Approximate values from a learned model for real and hypothetical materials.

Task: estimate the ML-r²SCAN+U+rVV10 result for RaMn₃Cl₈ (space group #166) (at 300 K).
Answer: lattice thermal conductivity (c) 0.67 W/(m K)

Q: What does ML-r²SCAN+rVV10 give for Ba2SrIn2As4 (space group C2/m) (at 300 K)?
A: The lattice thermal conductivity (c) is 1.29 W/(m K).